{"formula": "BaSnP2", "sg": "I-42d", "case": "at 300 K", "xc": "ML-r2SCAN", "isotopically pure lattice thermal conductivity [W/mK]": 1.1}
{"formula": "LiZn₃InS₅", "sg": "No. 5", "case": "at T = 300 K", "xc": "ML-r2SCAN+rVV10", "isotopically pure lattice thermal conductivity [W/mK]": 12}